Estimated by a model fitted to DFT

With ML-r2SCAN, we obtain for P_i migration in rutile TiO2 (P4_2/mnm) (q=-1) a migration barrier of 1.21 eV.

With estimated r2SCAN, we obtain for Ba_i migration in ordered ferroelectric Hf0.5Zr0.5O2 (Pc) (q=+2) a migration barrier of 1.85 eV.

With ML-estimated HSE06, we obtain for a complex of an As dopant on an Y site and a Ca dopant on an Y site in cubic Y2O3 (Ia-3) a binding energy for (As_Y-Ca_Y)^• formed from As_Y^•• + Ca_Y′ (positive = bound) of 0.75 eV.

Calculations on a complex of a W dopant on a Ga site and interstitial Be in beta-Ga2O3 (C2/m) with ML-HSE06 (remark: shallow levels aren't counted) yield a (4+/3+) CTL above the VBM of 1.8 eV.

Calculations on a complex of a Sc dopant on a W site and a Sr dopant on a W site in tungstenite (WS2) (P6_3/mmc) with ML-estimated HSE06 (remark: shallow levels aren't counted) yield a (0/-) CTL above the VBM of 0.23 eV.

With ML-r2SCAN, we obtain for Li migration by the vacancy mechanism in Nb (Im-3m) (bcc, on Nb's site, paired with a vacancy of Nb) a migration barrier of 0.89 eV.

Calculations on a complex of a Sc dopant on a La site and interstitial Li in rhombohedral perovskite LaAlO3 with ML-estimated HSE06 yield a binding energy for Fermi energy at mid-gap (positive = bound) of 0.35 eV.

With estimated HSE06, we obtain for a complex of a Mn dopant on a Ga site and interstitial Cr in cubic GaP a binding energy for (Mn_Ga-Cr_i)^× formed from Mn_Ga′ + Cr_i^• (positive = bound) of 1.18 eV.

Calculations on W migration by the vacancy mechanism in Al2O3 (C2/m) (θ-phase, on Al's site, paired with a vacancy of Al, charge 0) with ML-predicted HSE06 yield a migration barrier of 3.04 eV.

With surrogate r2SCAN, we obtain for Bi migration by the vacancy mechanism in C (Fd-3m) (diamond-cubic, on C's site, paired with a vacancy of C, charge +1) a migration barrier of 10.96 eV.

Calculations on a complex of a Cl dopant on an O site and a Nb dopant on a Zr site in monoclinic ZrO2 (P2_1/c) with ML-HSE06 yield a binding energy for (Cl_O-Nb_Zr)′′ formed from Cl_O′ + Nb_Zr′ (positive = bound) of 0.53 eV.

Calculations on a complex of a P dopant on a Si site and a Ta dopant on a Si site in beta-Si3N4 with ML-HSE06 yield a binding energy for (P_Si-Ta_Si)^•• formed from P_Si^• + Ta_Si^• (positive = bound) of -0.4 eV.